Learned estimates of DFT results for materials that may not exist (not calculations).

Calculations on TaFeTe₃ (#11) with ML-r2SCAN+rVV10 (remark: without LO-TO splitting) yield a highest phonon wavenumber at q = 0 (without LO–TO splitting) of 261 1/cm.
Calculations on VBr5 (P-1) with ML-r2SCAN+rVV10 (remark: without LO-TO splitting) yield a highest phonon wavenumber at q = 0 (without LO–TO splitting) of 319 1/cm.
Calculations on NaInCr₂O₈·2H₂O (#12) with ML-r2SCAN meta-GGA (remark: without LO-TO splitting) yield a highest phonon wavenumber at q = 0 (without LO–TO splitting) of 3436 1/cm.
With ML-HSE06 hybrid DFT, we obtain for NaSi₃H (#1) (remark: without LO-TO splitting) a highest phonon wavenumber at q = 0 (without LO–TO splitting) of 1425 1/cm.
With ML-HSE06 hybrid DFT, we obtain for TiBeBi₂O₆ (#146) (remark: without LO-TO splitting) a highest phonon wavenumber at q = 0 (without LO–TO splitting) of 819 1/cm.
With ML-r2SCAN+U, we obtain for SrBa₂Ge₂O₇ (#139) (remark: without LO-TO splitting) a highest phonon wavenumber at q = 0 (without LO–TO splitting) of 649 1/cm.
With ML-r2SCAN+rVV10, we obtain for Cs₂SiSe₄ (#12) (remark: without LO-TO splitting) a highest phonon wavenumber at q = 0 (without LO–TO splitting) of 499 1/cm.
Calculations on Ir₂La₅O₁₂ (#12) with ML-r2SCAN meta-GGA (remark: without LO-TO splitting) yield a highest phonon wavenumber at q = 0 (without LO–TO splitting) of 667 1/cm.
With ML-r2SCAN meta-GGA, we obtain for Cu₂BaF₉ (#150) (remark: without LO-TO splitting) a highest phonon wavenumber at q = 0 (without LO–TO splitting) of 587 1/cm.
With ML-r2SCAN meta-GGA, we obtain for Cr₃Sc₂As₄S₃₄ (#82) (remark: without LO-TO splitting) a highest phonon wavenumber at q = 0 (without LO–TO splitting) of 512 1/cm.
With ML-PBEsol+U, we obtain for LiSr3FeO6 (I-4) (remark: without LO-TO splitting) a highest phonon wavenumber at q = 0 (without LO–TO splitting) of 632 1/cm.
With ML-r2SCAN+rVV10, we obtain for GePH₄Cl₃ (#160) (remark: without LO-TO splitting) a highest phonon wavenumber at q = 0 (without LO–TO splitting) of 2561 1/cm.
With ML-r2SCAN meta-GGA, we obtain for Pd₂CaNa₃O₉ (#194) (remark: without LO-TO splitting) a highest phonon wavenumber at q = 0 (without LO–TO splitting) of 765 1/cm.
With ML-r2SCAN meta-GGA, we obtain for Ga₂Mg₂CaN₄ (#8) (remark: without LO-TO splitting) a highest phonon wavenumber at q = 0 (without LO–TO splitting) of 712 1/cm.
Calculations on C14H20N2O10 (P-1) with ML-r2SCAN meta-GGA (remark: without LO-TO splitting) yield a highest phonon wavenumber at q = 0 (without LO–TO splitting) of 3422 1/cm.
With ML-r2SCAN meta-GGA, we obtain for Be₃GeO (#74) (remark: without LO-TO splitting) a highest phonon wavenumber at q = 0 (without LO–TO splitting) of 780 1/cm.
With ML-r2SCAN meta-GGA, we obtain for CsHf6O11N (C2/c) (remark: without LO-TO splitting) a highest phonon wavenumber at q = 0 (without LO–TO splitting) of 884 1/cm.
Calculations on Cr₂TbKO₈ (#43) with ML-r2SCAN meta-GGA (remark: without LO-TO splitting) yield a highest phonon wavenumber at q = 0 (without LO–TO splitting) of 1006 1/cm.
Calculations on W₇Mg₂Li₂Se₆S₁₂ (#62) with ML-r2SCAN+rVV10 (remark: without LO-TO splitting) yield a highest phonon wavenumber at q = 0 (without LO–TO splitting) of 457 1/cm.
With ML-r2SCAN+U, we obtain for W₄Mn₂ScYO₁₆ (#7) (remark: without LO-TO splitting) a highest phonon wavenumber at q = 0 (without LO–TO splitting) of 894 1/cm.
Calculations on TmKS₂ (#166) with ML-r2SCAN meta-GGA (remark: without LO-TO splitting) yield a highest phonon wavenumber at q = 0 (without LO–TO splitting) of 281 1/cm.
With ML-r2SCAN meta-GGA, we obtain for La2MnP3 (Immm) (remark: without LO-TO splitting) a highest phonon wavenumber at q = 0 (without LO–TO splitting) of 313 1/cm.
Calculations on TaCu₂SmBa₂O₈ (#123) with ML-r2SCAN meta-GGA (remark: without LO-TO splitting) yield a highest phonon wavenumber at q = 0 (without LO–TO splitting) of 738 1/cm.
Calculations on LiH₁₁C₉N₆O₁₁ (#1) with ML-r2SCAN+rVV10 (remark: without LO-TO splitting) yield a highest phonon wavenumber at q = 0 (without LO–TO splitting) of 3676 1/cm.
Calculations on NbLaBaO₅ (#14) with ML-r2SCAN+rVV10 (remark: without LO-TO splitting) yield a highest phonon wavenumber at q = 0 (without LO–TO splitting) of 820 1/cm.
With ML-r2SCAN meta-GGA, we obtain for Sc₂YSm₃Ge₃ (#139) (remark: without LO-TO splitting) a highest phonon wavenumber at q = 0 (without LO–TO splitting) of 237 1/cm.
With ML-r2SCAN+rVV10, we obtain for SnCu₂CaGeTe₄ (#8) (remark: without LO-TO splitting) a highest phonon wavenumber at q = 0 (without LO–TO splitting) of 201 1/cm.
With ML-r2SCAN meta-GGA, we obtain for SrAt₂ (#164) (remark: without LO-TO splitting) a highest phonon wavenumber at q = 0 (without LO–TO splitting) of 132 1/cm.
With ML-r2SCAN meta-GGA, we obtain for Ag2CdSiO4 (I-4) (remark: without LO-TO splitting) a highest phonon wavenumber at q = 0 (without LO–TO splitting) of 875 1/cm.
With ML-r2SCAN meta-GGA, we obtain for scheelite-type VGdO₄ (remark: without LO-TO splitting) a highest phonon wavenumber at q = 0 (without LO–TO splitting) of 855 1/cm.
Calculations on CrNi₂SbO₆ (#12) with ML-r2SCAN+U (remark: without LO-TO splitting) yield a highest phonon wavenumber at q = 0 (without LO–TO splitting) of 719 1/cm.
With ML-r2SCAN+rVV10, we obtain for LaHfIn2PdS5 (P1) (remark: without LO-TO splitting) a highest phonon wavenumber at q = 0 (without LO–TO splitting) of 346 1/cm.